This document contains no calculations or measurements, only machine-learned estimates of what each named method would give. Some random noise has been added.

In estimated r²SCAN+rVV10, the relaxed adhesion energy (work per area to split the interface, minimized over which surface keeps the impurity) associated with a film of Au(001) on MgGa2O4(001) with 2.9e14 F atoms per square centimetre at the interface (remark: this method failed a lab check: a work of adhesion's change between two substrates) is about 0.9 J/m².
According to estimated DFT-HSE06, the association energy (energy released on pairing, with all species neutral) for monolayer WS2 with substitutional Cl on the S site sitting right next to Cl substituting for S equals 1.1 eV.
As for Pd in an interstitial position next to Ti in an interstitial position in silicon-I, the binding energy (positive if they attract) (between neutral defects) with estimated DFT-HSE06 comes out at 1.17 eV.
The estimated DFT-HSE06 pair binding energy (neutral defects, positive means attraction) for a Hf–Re defect pair (Hf_i–Re_Ge) in zinc blende Si0.5Ge0.5 (ordered mixed crystal) is 2.37 eV.
Here the complex binding energy (positive = bound) for neutral defects for interstitial Cl complexed with Ga on a lattice site in Ge is given by estimated DFT-HSE06 as 1.10 eV.
Our estimated DFT-r2SCAN estimate of the minimum segregation energy (interface minus semiconductor interior, at the most favourable site) for the Bi-on-Si substitution at the plane of contact between HfH2 and Si(111) (remark: an idealized interface) is about -0.9 eV.
The relaxed separation work that estimated r²SCAN+rVV10 assigns to the Zn(0001)-on-NbB(111) interface carrying 7.3 atoms/nm² of N (remark: this method has passed no lab check, and failed one on pairs that react) is 1.07 J/m².
Based on estimated DFT-HSE06, the binding energy (positive if they attract) (between neutral defects) for Zn on Ti's site next to interstitial N in rutile TiO2 (P42/mnm) is estimated at 1.82 eV.
Property: trap binding energy (last interstitial only, all species neutral, positive if trapped); system: a dopant-vacancy complex of composition GaV in Ge after capturing a single W interstitial; estimated DFT-HSE06 value: about 2.87 eV.
If estimated r²SCAN+rVV10 is used for Sn(100) on PdCoO2(01-12) with Si at 11.6 atoms per nm² between them (remark: this method has passed no lab check, and failed one on pairs that react), the resulting relaxed work of separation (impurity left on the energetically preferred surface) is 1.3 J/m².
When Br on Ge's site next to interstitial S in zinc-blende SiGe (F-43m, an ordered alloy) is treated with estimated DFT-HSE06, the Eb for neutral pair from neutral constituents (positive means attraction) is 2.7 eV.
For reference, the estimated DFT-r2SCAN minimum segregation energy (interface minus semiconductor interior, at the most favourable site) for interstitial Cu at the interface of Ir2Si on SiGe(110) (remark: an idealized interface) is -1.6 eV.
The table lists the estimated DFT-r2SCAN energy of segregation (dopant at the optimal interface site minus dopant in the semiconductor) for the B-on-Si substitution at the plane of contact between TiSi and SiGe(110) (remark: an idealized interface) as -1.4 eV.
Our estimated DFT-HSE06 estimate of the pair binding energy (neutral pair from neutral constituents, positive if bound) for an aluminum–tantalum defect pair (Al_Ge–Ta_i) in Ge is 1.3 eV.
According to estimated r²SCAN+rVV10, the work of separation after relaxation for Pd(001) on MgO(110) with Al at an areal density of 10.7 nm^-2 trapped beneath the film (remark: this method failed a lab check: a work of adhesion's change between two substrates) equals 2.00 J/m².
We report the estimated DFT-HSE06 binding energy (positive if they attract) (between neutral defects) for Cl on O's site next to Ga on Ge's site in alpha-quartz GeO2 (P3121) as 5.2 eV.
For the overall cluster binding energy (all species neutral, positive when more stable than the fully separated parts) of a single Al3SbV defect in Ge (germanium), estimated DFT-HSE06 yields about 2.89 eV.
